Surrogate-model predictions

At the estimated r2SCAN+rVV10 level, Immm Nb3B4(001) on P63/mmc BaAgSb(10-12) (remark: this method failed a lab check: work of separation) shows a work of separation W_sep of 1.95 J m⁻².

According to estimated r2SCAN+rVV10, HfO2(110) (Fm-3m) on top of RbTbSe2(0001) (R-3m) has a work of separation W_sep of 0.27 J m⁻².

At the estimated r2SCAN+rVV10 level, PdSi(011) (Pnma) on top of Th3N4(0001) (R-3m) (remark: this method failed a lab check: work of separation) shows a work of separation W_sep of 2.05 J m⁻².

According to estimated r2SCAN+rVV10, RbErS2(10-14) (R-3m) on top of AlN(11-20) (P6_3mc) has a work of separation W_sep of 0.84 J m⁻².

According to estimated r2SCAN+rVV10, Ru(10-11) (P6_3/mmc) on top of KMgF3(110) (Pm-3m) (remark: this method failed a lab check: work of separation) has a work of separation W_sep of 0.67 J m⁻².

At the estimated r2SCAN+rVV10 level, ZrC(100) (Fm-3m) on top of Sr3Ti2O7(001) (I4/mmm) (remark: this method failed a lab check: work of separation) shows a work of separation W_sep of 0.82 J m⁻².

At the estimated r2SCAN+rVV10 level, P3121 IrGe4(10-10) on Fm-3m CoSi2(111) shows a work of separation W_sep of 2.46 J m⁻².

At the estimated r2SCAN+rVV10 level, Fm-3m Rh(110) on Ia-3 Dy2O3(110) (remark: this method failed a lab check: work of separation) shows a work of separation W_sep of 2.06 J m⁻².